{"compound": "indium(III) arsenate (InAsO4)", "space_group": "P-1", "system": "(01-1) face, from the bulk band edges", "method": "ML-r²SCAN", "E_vac − E_VBM [eV]": 8.3}
{"compound": "Y2SnSe4", "space_group": "C2/m", "system": "(100) surface, from the bulk band edges", "method": "ML-HSE06", "E_vac − E_VBM [eV]": 4.7}